Machine-learning estimates, not calculations

| crystal | method | remark | work of separation per unit area [J/m2] |
|---|---|---|---|
| tetragonal Ta$_2$B(001)/tetragonal BaSrTi$_2$O$_6$(110) [perovskite (100)] interface | surrogate r2SCAN+rVV10 | this method failed a lab check: work of separation | 3.4 |
| hexagonal FeSn(20$\bar{2}$1)/monoclinic BaBiO$_3$(10$\bar{1}$) interface | surrogate r2SCAN+rVV10 | this method failed a lab check: work of separation | 2.2 |
| rutile RuO$_2$(100)/MoSi2-type TaNi$_2$(001) interface | surrogate r2SCAN+rVV10 | - | 2.9 |
| P6/mmm NbAu2(10-10) on F-43m BP(100) | surrogate r2SCAN+rVV10 | this method failed a lab check: work of separation | 4.4 |